# Approximate values from a learned model for materials that may not exist

At the ML-r²SCAN level, Cd6Gd2Se3O5 in Cm shows a Fröhlich polaron constant α of conduction electrons of 0.92.

At the ML-r²SCAN level, CdBa2O2I2 in C2/m shows a Fröhlich polaron constant α of conduction electrons of 2.32.